compound; symmetry; method; Young's modulus [GPa]
Sc9Sn4P3Rh2; Cmmm; ML-DFT (r2SCAN); 117
Cs2LiIrBr6 (cesium lithium iridium bromide); Cc; ML-r2SCAN+rVV10; 24.5
Hf10TaMoN12 (hafnium tantalum molybdenum nitride); Pmm2; ML-DFT (r2SCAN); 444
Ni5CdSb3 (nickel cadmium antimonide); P4/nmm; ML-DFT (r2SCAN); 105